These calculated values have been blurred a little, so none is exact

Compound  Case  Method  Remark  Result
ZrSiO4  diffusing Ru interstitials, q = +1, zircon-type, unpaired electrons: 1  approximate r2SCAN  If the spin changes on the way, to 3 unpaired electrons, the barrier in r2SCAN could be as low as 1.00 eV; If the spin changes on the way, to 3 unpaired electrons, the barrier in HSE06 could be as low as 1.02 eV  long-range migration barrier (at least along [0 0 1]) 1.12 eV
silicon  Sb occupying one Si site immediately neighbouring the Ge-on-Si substitution  approximate HSE06  -  binding energy with the Fermi level at the conduction band's bottom 0.21 eV
orthorhombic Si2N2O  1NN complex of N occupying one O site with a single C atom replacing N  approximate HSE06  -  (0/-1) level measured from the valence band maximum 2.47 eV
Ge-I  single Ge vacancy next to As occupying one Ge site  approximate HSE06  -  pair binding energy (As_Ge(+1) + v_Ge(-4) → As_Ge–v_Ge(-3)) 1.8 eV